{"compound": "SrCuP₂S₄", "space_group": "I4̄", "method": "ML-HSE06", "predicted band gap Eg [eV]": 2.09}
{"compound": "Sn₃(P₂O₇)₂", "space_group": "P1̄", "system": "point defect Snᵢ", "method": "ML-HSE06", "remark": "further charges may be stable", "(−1/0) charge transition level above the VBM [eV]": 3.32}